Within ML-r2SCAN+rVV10, Zr₂GeAsTe₂ in bilayer form (remark: this method failed a lab check) is found to have a separation energy per unit area of 0.41 J/m2.

Within ML-r2SCAN+rVV10, bilayer FeGa2S4 (remark: this method failed a lab check) is found to have a separation energy per unit area of 0.26 J/m2.

Within ML-r2SCAN+rVV10, bilayer ZrTeSe4 (remark: this method failed a lab check) is found to have a separation energy per unit area of 0.27 J/m2.

Within ML-r2SCAN+rVV10, Bi₂Se₃ in bilayer form (remark: this method failed a lab check) is found to have a separation energy per unit area of 0.29 J/m2.